Surrogate-model predictions

I41md NbAs(103) on P63/mmc NiSb(0001)
functional: estimated r2SCAN+rVV10
work of separation W_sep: 2.8 J/m2

CoAl(110)/SnO2(100) stack
functional: estimated r2SCAN+rVV10
remark: this method failed a lab check: a work of adhesion's change between two substrates
work of separation W_sep: 2.8 J/m2

film of CaTiO3(010) [Pnma] on BaI2(100) [Pnma]
functional: estimated r2SCAN+rVV10
work of separation W_sep: 0.3 J/m2

film of Ag2F(10-10) [P-3m1] on Sr2Nb2O7(010) [Cmc21]
functional: estimated r2SCAN+rVV10
remark: this method failed a lab check: work of separation
work of separation W_sep: 0.9 J/m2

film of Bi(0001) [R-3m] on RuAl2(001) [Fddd]
functional: estimated r2SCAN+rVV10
remark: this method failed a lab check: work of separation
work of separation W_sep: 1.4 J/m2

Pbcn Mo2C(101) on R3m InSe(0001)
functional: estimated r2SCAN+rVV10
remark: this method failed a lab check: work of separation
work of separation W_sep: 1.5 J/m2

film of AgInSe2(110) [I-42d] on Bi2Se3(0001) [R-3m]
functional: estimated r2SCAN+rVV10
work of separation W_sep: 0.2 J/m2

Pt3Sn(111) on ReB2(10−10) (rhenium diboride structure)
functional: estimated r2SCAN+rVV10
remark: this method has passed no lab check, and failed one on pairs that react
work of separation W_sep: 4 J/m2

Im-3m V(100) on Pmn21 Cu2ZnSiS4(010)
functional: estimated r2SCAN+rVV10
remark: this method failed a lab check: work of separation
work of separation W_sep: 2.3 J/m2

film of GaP(100) [F-43m] on ZnGa2Te4(100) [I-4]
functional: estimated r2SCAN+rVV10
work of separation W_sep: 1.2 J/m2

film of Mo5Si3(101) [I4/mcm] on Cr2O3(01-12) [R-3c]
functional: estimated r2SCAN+rVV10
remark: this method failed a lab check: work of separation
work of separation W_sep: 2.6 J/m2

Fm-3m TiC(100) on Cmce FeSi2(110)
functional: estimated r2SCAN+rVV10
remark: this method failed a lab check: work of separation
work of separation W_sep: 2.9 J/m2

film of LuMg(100) [Pm-3m] on MgSiN2(100) [Pna21]
functional: estimated r2SCAN+rVV10
remark: this method failed a lab check: work of separation
work of separation W_sep: 2.4 J/m2

film of YH2(111) [Fm-3m] on CuAlS2(110) [I-42d]
functional: estimated r2SCAN+rVV10
remark: this method failed a lab check: work of separation
work of separation W_sep: 1.1 J/m2

Im-3m Nb(111) on Fm-3m Pt(100)
functional: estimated r2SCAN+rVV10
work of separation W_sep: 6.3 J/m2

film of PrMg2(110) [Fd-3m] on Pd13Te3(100) [Fd-3m]
functional: estimated r2SCAN+rVV10
work of separation W_sep: 3.5 J/m2

I4/mcm Ta2B(211) on Fm-3m SrO(100)
functional: estimated r2SCAN+rVV10
remark: this method failed a lab check: work of separation
work of separation W_sep: 1.4 J/m2

film of BaGeF6(11-20) [R-3m] on TaBO4(110) [I41/amd]
functional: estimated r2SCAN+rVV10
work of separation W_sep: 0.4 J/m2

film of W2B(101) [I4/mcm] on IrGe(001) [Pnma]
functional: estimated r2SCAN+rVV10
work of separation W_sep: 4.3 J/m2

film of Mo2GaC(0001) [P63/mmc] on PtSn(10-10) [P63/mmc]
functional: estimated r2SCAN+rVV10
work of separation W_sep: 3 J/m2

P-421c Pd4Se(100) on Fm-3m HoS(100)
functional: estimated r2SCAN+rVV10
work of separation W_sep: 2.7 J/m2